Calculated results with some random noise added

Calculations on a single Cl atom replacing O and the La-on-Al substitution on neighbouring sites in α-Al2O3 with approximate HSE06 (remark: Cl_O–La_Al(-1) has rearranged away from the named sites; the host may rearrange around Cl_O–La_Al(-1)) yield a transition level above valence band (+1/-1) of 7.41 eV.